Machine-learning estimates, not calculations

ML-estimated r2SCAN+rVV10 run on Mo3Si(100) on a K2PtCl6(111) substrate (remark: this method failed a lab check: work of separation) finished: interface separation energy = 1.48 J m-2
ML-estimated r2SCAN+rVV10 run on ZrW2(110) on a tetragonal MoO2(100) substrate finished: interface separation energy = 3.51 J m-2